# Output of a DFT surrogate (not simulated directly)

We ran ML-r2SCAN on a (100)-oriented surface of GeLiSSe (P2₁) and found that its ionization potential is 5.50 eV. We ran ML-r2SCAN+rVV10 on the (11-20) surface of BaLi3HfNb7O22 (P63) and found that its ionization potential is 7.19 eV. When the (001) surface of Hf2OsPtGe2 (P-4m2) is calculated with ML-r2SCAN, the ionization potential is 3.94 eV. When a (110)-oriented surface of Ba₂F₆Sr (P4₂/mnm) is calculated with ML-r2SCAN, the ionization potential is 7.30 eV.